CdSr3O4 in #215 was studied in ML-HSE06 hybrid DFT, where its estimated band gap with SOC equals 2.95 eV.
Within ML-r2SCAN meta-GGA, PbCoBa2F8 in #4 is found to have a Debye temperature θD from the average phonon frequency of 379 K.
Within ML-r2SCAN meta-GGA, Ta8Sn in I4/mmm is found to have a lowest plasma frequency ωp of 3.40 eV.
the Ge/Ge0.15625Si0.84375 heterojunction on a (001) Si substrate was studied in ML-HSE06+SOC, where its estimated band gap Eg of Si0.84375Ge0.15625 equals 0.99 eV.
Within ML-r2SCAN meta-GGA, RhNi3Si4 in #11 is found to have an imaginary part of the interband dielectric function at 1.25 eV of 14.3.
Within ML-r²SCAN+rVV10, AlMg3NaTe5 in #198 (at T = 300 K) is found to have a lattice thermal diffusivity of 1.38 mm²/s.
Sr6TeS5 in C2/m was studied in ML-r²SCAN+rVV10, where its VB1–VB2 splitting equals 0.002 eV.
Within ML-r2SCAN meta-GGA, SrPd2Mn in Pna21 is found to have a D(EF) with spin-orbit interaction of 0.352 per eV per atom.